Neural-network predictions for real and hypothetical materials (not calculations).

According to ML-r2SCAN meta-GGA, the (001) surface of MgReN3 in C2/c (from the bulk band edges) has an E_vac − E_VBM of 6.31 eV. At the ML-r2SCAN meta-GGA level, S dissolved in Co (hcp) at 600 K shows a grain-boundary segregation free energy ΔG_seg of -0.95 eV. According to ML-r2SCAN meta-GGA, SrPdRuO₆ in P312 has a free-carrier plasma frequency of 0.78 eV. According to ML-r2SCAN meta-GGA, a neutral germanium vacancy in La₂GeMnSe₅ in Cm (Ge-rich regime) has an E_form of 1.00 eV. According to ML-r2SCAN+rVV10, the AlSiS₃ bilayer (remark: this method failed a lab check) has a work of separation W_sep of 0.246 J m⁻². At the ML-r2SCAN+rVV10 level, the VPt₂Te₃ bilayer (remark: this method failed a lab check) shows a work of separation W_sep of 0.441 J m⁻². At the ML-r2SCAN meta-GGA level, ScCu₅Si₂ in Immm shows a free-carrier plasma frequency of 5.28 eV. According to ML-HSE06 with spin-orbit coupling where it matters, averaged at 300 K, over all directions, Cd₅Te₂Se₂S in P2/c has a HSE06 mean hole effective mass mh* of 0.52 mₑ.